Task: estimate the ML-r²SCAN result for tetragonal Mg₂Rh₈Al [#123].
Answer: quasi-static Q_LSPR (−ε_1/ε_2) at 633 nm 0.78

Q: What does ML-r²SCAN give for tetragonal Mg₂Co₉Ag [#123]?
A: The quasi-static Q_LSPR (−ε_1/ε_2) at 633 nm is 0.61.

Q: What does ML-r²SCAN give for orthorhombic Zn₃Mn₂S₇ [#36]?
A: The quasi-static Q_LSPR (−ε_1/ε_2) at 633 nm is 0.00.

Task: estimate the ML-r²SCAN result for LaY7CoSn4 [Pnna].
Answer: quasi-static Q_LSPR (−ε_1/ε_2) at 633 nm 0.00